1. HfZr2NiAu2Al3 in Amm2: ML-DFT (r2SCAN) ΔHf -0.71 eV atom⁻¹